Surrogate-model predictions

{"compound": "PrCd(111)/trigonal GeO2(10-10)", "method": "ML-predicted r²SCAN+rVV10", "remark": "this method failed a lab check: work of separation", "work of separation [J m⁻²]": 3.55}
{"compound": "RuO2(110)/NbB(010)", "method": "ML-predicted r²SCAN+rVV10", "work of separation [J m⁻²]": 5.44}
{"compound": "P63/mmc Ti(0001) on P63/mmc WSe2(0001)", "method": "ML-predicted r²SCAN+rVV10", "remark": "this method failed a lab check: work of separation", "work of separation [J m⁻²]": 1.46}
{"compound": "YB6(110)/YbPd(110)", "method": "ML-predicted r²SCAN+rVV10", "work of separation [J m⁻²]": 2.57}
{"compound": "Fm-3m Ca(111) on I-42d AgGaSe2(101)", "method": "ML-predicted r²SCAN+rVV10", "remark": "this method failed a lab check: work of separation", "work of separation [J m⁻²]": 1.98}
{"compound": "R-3m PdCoO2(0001) on Fd-3m ZrMo2(111)", "method": "ML-predicted r²SCAN+rVV10", "work of separation [J m⁻²]": 6.09}
{"compound": "PdGe(111)/Li3N(11-20)", "method": "ML-predicted r²SCAN+rVV10", "remark": "this method failed a lab check: work of separation", "work of separation [J m⁻²]": 2.02}
{"compound": "HfS2(0001)/BaSnF6(11-20)", "method": "ML-predicted r²SCAN+rVV10", "work of separation [J m⁻²]": 0.23}
{"compound": "Pd13Te3(100)/YPd3(100)", "method": "ML-predicted r²SCAN+rVV10", "work of separation [J m⁻²]": 3.26}
{"compound": "C2/m Nb2Se(001) on Pm-3m TlCl(110)", "method": "ML-predicted r²SCAN+rVV10", "remark": "this method failed a lab check: work of separation", "work of separation [J m⁻²]": 0.52}
{"compound": "interface between Zn(0001) and TaB(101) (CrB type)", "method": "ML-predicted r²SCAN+rVV10", "remark": "this method has passed no lab check, and failed one on pairs that react", "work of separation [J m⁻²]": 2.67}
{"compound": "Pd(111) on CoSi(110) (FeSi structure)", "method": "ML-predicted r²SCAN+rVV10", "remark": "this method has passed no lab check, and failed one on pairs that react", "work of separation [J m⁻²]": 3.9}